Machine-learning estimates, not calculations

Crystal  Case  Method  Binding energy (positive if they attract) (Fermi level at the valence band's top) [eV]
zinc-blende GaAs  interstitial F next to interstitial N  surrogate HSE06  0.65